Approximate values from a learned model for materials that may not exist (not simulated directly)

When the (10-1) surface of BiScS3 (P2_1/m) (from the bulk band edges) is calculated with ML-r2SCAN+rVV10, the ionization potential is 5.8 eV.
We ran ML-DFT (r2SCAN) on the (110) surface of WSiO5 (I4/m) (from the bulk band edges) and found that its ionization potential is 8.6 eV.